At the ML model of a dielectric-dependent hybrid+SOC level, BiScO₃/BaHf₀.₇₅Sn₀.₂₅O₃ on a (001) Ba₀.₅Ca₀.₅HfO₃ substrate (remark: this method failed a lab check) shows an Ec(BaHf₀.₇₅Sn₀.₂₅O₃) - Ec(BiScO₃) of 1.7 eV. According to ML-r2SCAN with HSE06 band edges, the point defect Li_Be in tetragonal BeSiN₂ [#122] (remark: further charges may be stable) has a trap level Et − Ev (0/-1) of 1.1 eV. At the ML-r2SCAN level, amorphous 59Al₂O₃·36.1MgO·4.9Ta₂O₅ (remark: a learned potential made the glass) shows a formation energy E_f of -3.1 eV per atom. At the ML-r2SCAN with HSE06 band edges level, the point defect Si_Al in monoclinic AgCu₇Ga₄Al₄S₁₆ [#4] (under the most favorable growth conditions for the defect) (remark: further charges may be stable) shows a formation energy (EF = Eg/2) of 0.8 eV. At the ML-r2SCAN level, monoclinic BiRbBa₃O₆ [#5] shows an ion-clamped dielectric constant of 3.8. At the ML-r2SCAN level, Tl-doped Au at 700 K shows a free energy of grain boundary segregation of -0.4 eV. According to ML-HSE06, the point defect F_S in orthorhombic La₂SSe₂ [#71] (remark: further charges may be stable) has a trap level Et − Ev (0/-1) of 2.5 eV. At the ML-r2SCAN+rVV10 level, SrGe3Te4 [I4/mmm] shows a ΔHf of -0.4 eV per atom. According to ML-HSE06+SOC, SiGe (Ge fraction 0.75)/Si₀.₂₈₁₂₅Ge₀.₅₉₃₇₅Sn₀.₁₂₅ on a (001) Si₀.₈₇₅Sn₀.₁₂₅ substrate (remark: this method failed a lab check) has an Ec(Si₀.₂₈₁₂₅Ge₀.₅₉₃₇₅Sn₀.₁₂₅) - Ec(Si₀.₂₅Ge₀.₇₅) of 0.0 eV. According to ML-r2SCAN, the (11-20) surface of Nb3Mg13 [R-3m] has a surface energy γ of 1.1 J/m². At the ML-r2SCAN+rVV10 level, C14H20FNOS [P21] shows an average electron effective mass of 6 mₑ. At the ML-r2SCAN level, ScIr3B2 [P-62m] shows an intraband plasma frequency of 3.8 eV. At the ML-HSE06 level, triclinic Al₉InMg₅Te₂₀ [#1] shows a predicted energy gap of 2.4 eV. According to ML-r2SCAN, TiNi in contact with Si (001), with segregated Sr has an energy per unit interface area of 0.0 J/m². According to ML-r2SCAN, cubic BaTa₃ [#223] has an average linear thermal expansion coefficient at 300 K of 9 ppm/K. At the ML-r2SCAN with HSE06 band edges level, Lu₃Si₅ in contact with AlN (10-10) (remark: this method failed a lab check) shows an Ec − EF at the interface of 2.3 eV. At the ML-r2SCAN+rVV10 with HSE06 band edges level, TiAl (101)/corundum-type Ga₂O₃ (11−20) shows an Ec − EF at the interface of 0.2 eV. At the ML-r2SCAN+rVV10 level, CsScO(CN2) [P4/nmm] shows an average electron effective mass of 1.0 mₑ. At the ML-r2SCAN level, orthorhombic Sr₂GeO₄ [#62] shows a low-frequency dielectric constant of 8. According to ML-r2SCAN, monoclinic Ga₄Zn₅Ag₂ [#12] has a modulus of elasticity in shear of 22 GPa. According to ML-HSE06+SOC, InGaSb (In fraction 0.0625)/GaAsSb (Sb fraction 0.8125) on a (001) InAs substrate (remark: this method failed a lab check) has an Ev(In₀.₀₆₂₅Ga₀.₉₃₇₅Sb) - Ev(GaAs₀.₁₈₇₅Sb₀.₈₁₂₅) of 0.1 eV. According to ML-r2SCAN, tetragonal RhInLaBa [#129] has an electrical resistivity at 300 K of 72 uOhm cm. According to ML-r2SCAN with HSE06 band edges, Hf5Si3 on Si(110) (remark: this method failed a lab check) has an Ec − EF at the interface of 0.4 eV. According to ML-r2SCAN+rVV10, monoclinic W₂BiTlO₈ [#15] (300 K) has a lattice thermal conductivity κ_pure of isotopically pure material of 1.5 W m-1 K-1. At the ML-r2SCAN+rVV10 level, tetragonal CuInS₂ (101)/β-Ba₂TiO₄ (10-1) (remark: this method failed a lab check) shows a W_sep of 1.1 J/m². At the ML-r2SCAN+rVV10 with HSE06 band edges level, a fcc Ni (110) contact to rhombohedral ZnPdF₆ (01-12) (remark: this method failed a lab check) shows an Ec − EF at the interface of 0.7 eV. At the ML-r2SCAN and r2SCAN+rVV10 level, monoclinic MgSe₂O₅ [#15] shows an ion-clamped dielectric constant of 3.5. According to ML-HSE06, the point defect Mn_Tb in orthorhombic Tb₂Se₃ [#70] (remark: further charges may be stable; 4f levels left out) has a trap level Et − Ev (0/-1) of 0.5 eV. According to ML-r2SCAN, Ca2PtRh3Si4 [P-4m2] has a modulus of elasticity in shear of 49 GPa. At the ML-HSE06+SOC level, InGaAs (In fraction 0.375)/In₀.₁₈₇₅Ga₀.₈₁₂₅As₀.₅Sb₀.₅ on a (001) InP substrate (remark: this method failed a lab check) shows an Ev(In₀.₃₇₅Ga₀.₆₂₅As) - Ev(In₀.₁₈₇₅Ga₀.₈₁₂₅As₀.₅Sb₀.₅) of -0.4 eV. At the ML-r2SCAN level, Cu3MnSe2S2 [C2] (remark: without LO-TO splitting) shows a highest optical phonon frequency at Γ of 333 cm⁻¹. At the ML-r2SCAN+rVV10 with HSE06 band edges level, CuZn (110)/Li₂O (111) shows an Ec − EF at the interface of 5.2 eV.